Approximate values: calculated results with some random noise added.

The approximate HSE06 number for the binding energy (positive if they attract) (F_O(+1) + v_Be(-2) → F_O–v_Be(-1)) of the vacancy–F complex (V_{Be}–F_{O}) in alpha-BeO is about 2.69 eV.
What does approximate r2SCAN+rVV10 with HSE06 band edges give for the electron barrier from the lower sheet into the upper of a MgPSe3/WSi2N4 van der Waals heterostructure? -0.43 eV.
Our approximate r2SCAN estimate of the binding energy (positive if they attract) (Ti_Al(+1) + Y_Al(+1) → Ti_Al–Y_Al(+2)) for Ti on Al's site next to Y on Al's site in α-Al2O3 (R-3c) is about -0.48 eV.
Q: What is the approximate HSE06 segregation energy (from the interior of Si) for F as an interstitial at the interface of Si0.5Ge0.5 on Si(001) (1.69×10¹⁴ per cm²) (remark: the alloy is an ordered stand-in)? A: -0.01 eV.
For reference, the approximate HSE06 segregation energy (from the interior of Ge) for the GaAs/Ge(001) heterojunction with N replacing an interfacial Ge atom (1.55×10¹⁴ per cm²) is -0.41 eV.
Density functional theory with approximate PBE0 puts the metastable transition level above valence band (-1/-2) for the vacancy–Na complex (V_{Zn}–Na_{Zn}) in wurtzite ZnO at about 1.74 eV.
[approximate HSE06 + spin-orbit coupling] The electron barrier from the first layer into the second for the Si0.3125Ge0.6875/Si0.5Ge0.5 interface grown on Si0.5Ge0.5(001) is about -0.18 eV.
The upper bound on the migration barrier (in all three dimensions) obtained with approximate r2SCAN for Ti migration by the interstitial mechanism in GeO2 (P42/mnm, rutile, charge +2) (remark: At the highest saddle the closed shell isn't the lowest electronic state) is about 2.30 eV.
The approximate HSE06 result for the binding energy (positive if they attract) (between neutral defects) of Hf on Zr's site next to La on Zr's site in monoclinic ZrO2 (P21/c) is about -0.09 eV.
The approximate HSE06 + spin-orbit coupling prediction for the hole barrier from the first layer into the second of the Si0.90625Ge0.09375/Si0.5625Ge0.4375 interface grown on Si(001) is -0.48 eV.
For a system consisting of F on O's site next to Sc on Hf's site in HfZrO4 (Pc, an ordered alloy), the approximate HSE06 binding energy (positive if they attract) (between neutral defects) is about 5.1 eV.
For the H–N complex (H_{i}–N_{O}) in cubic Sc2O3 (Ia-3, no. 206), we find the approximate HSE06 binding energy (positive if they attract) (between neutral defects) to be about 4.79 eV.
System: the Mg–F complex (Mg_{Hf}–F_{O}) in monoclinic HfO2 (P21/c, no. 14) (remark: the host may rearrange around F_O–Mg_Hf(+1)); functional: approximate HSE06; transition level below conduction band (+1/-1): about 4.64 eV.
Within approximate HSE06, the binding energy (positive if they attract) (between neutral defects) for the Na–In complex (Na_{Cd}–In_{Cd}) in zinc-blende CdTe comes to 1.50 eV.
According to approximate r2SCAN, the segregation energy per defect for the Ir Σ5(310) GB with Si inserted into cavity 1 equals about -0.98 eV.
What does approximate r2SCAN give for the segregation energy per defect of Ir Σ11(113) GB + S_Ir (loose site, 3× cell)? -0.49 eV.
The approximate r2SCAN data give the binding energy (positive if they attract) (As_N(+1) + In_Ga(0) → As_N–In_Ga(+1)) for As on N's site next to In on Ga's site in wurtzite GaN (P63mc) as about 0.0 eV.
